Surrogate-model predictions

With ML-r²SCAN+rVV10, we obtain for Ni3S2(21-31)/hexagonal Co(10-10) an interface separation energy of 2.34 J m-2.

Calculations on Pt(110)/SmSI(0001) with ML-r²SCAN+rVV10 (remark: this method failed a lab check: work of separation) yield an interface separation energy of 0.76 J m-2.

Calculations on LaMg2(111)/KCl(100) with ML-r²SCAN+rVV10 (remark: this method failed a lab check: work of separation) yield an interface separation energy of 0.27 J m-2.

With ML-r²SCAN+rVV10, we obtain for P63/mmc CrSb(0001) on R-3c Ga2O3(0001) (remark: this method failed a lab check: work of separation) an interface separation energy of 1.54 J m-2.